Estimates from a network trained on simulations for real and hypothetical materials (not simulated directly):

Calculations on NbLaO4 (P2/c, #13) (at 300 K) with ML-DFT (r2SCAN) yield a κL (isotopically pure) of 6 W/mK.
Calculations on amorphous Ge29Se55Te16 with ML-r2SCAN+rVV10 (remark: a learned potential made the glass) yield a density of 4.4 g/cm³.
With ML-DFT (r2SCAN), we obtain for RuBi6O12 (R-3, #148) a shear modulus of elasticity of 28 GPa.
Calculations on Bi2TiThCa2O9 (P-4m2, #115) (at 300 K) with ML-DFT (r2SCAN) yield a κL (isotopically pure) of 2.2 W/mK.
Calculations on Zr incorporated on the Tm sublattice in pyrochlore Ti2Tm2O7 with ML-hybrid DFT (HSE06) (remark: further charges may be stable; 4f levels left out) yield a (+/0) thermodynamic transition level above the valence band edge of 3.8 eV.
With ML-DFT (r2SCAN), we obtain for InAu16Y2 (R3m, #160) a bare plasma frequency ωpl of 4.0 eV.
With ML-r2SCAN+rVV10, quasi-harmonic to first order, we obtain for Al3Y (Pm-3m, #221) a mean linear thermal expansion coefficient at 300 K from r2SCAN of 13 ppm/°C.
Calculations on Be(0001) on Si2N2O(010) (sinoite structure) with ML-r2SCAN+rVV10 (remark: this method failed a lab check) yield a work of separation of 1.9 J m-2.
Calculations on V3AlLu2O12 (P-1, #2) with ML-GW (G0W0 from HSE06) yield a predicted energy gap of 5.4 eV.
With ML-r2SCAN with HSE06 band edges, we obtain for Mo on V's site in RbVO(P2O7) (P21/c) (remark: further charges may be stable) a (+/0) thermodynamic transition level above the valence band edge of 2.2 eV.
Calculations on Cr3Sc4S3O24 (R-3m, #166) with ML-DFT (r2SCAN) yield an ion-clamped dielectric constant (r²SCAN) of 3.2.
Calculations on AlGaSb2 (110) with a ScP overlayer with ML-DFT (r2SCAN) yield an interface energy per unit area of 0.9 J m-2.
With ML-DFT (r2SCAN), we obtain for Mn3Al18P3Pb2 (P2/m, #10) a bare plasma frequency ωpl of 2.8 eV.
Calculations on the Li (110)–O-terminated PtCoO2 (0001) interface with ML-r2SCAN+rVV10 (remark: this method failed a lab check) yield a work of separation of 4.1 J m-2.
Calculations on a dilute Sn solute in Al (P63/mmc, #194) with ML-DFT (r2SCAN) yield a solution enthalpy referenced to the pure solute element of 1.1 eV.
With ML-DFT (r2SCAN), we obtain for the neutral Si vacancy in AlSr4Ba2SiO9F (I-4, #82) (Si-rich) an E_f of 13.2 eV.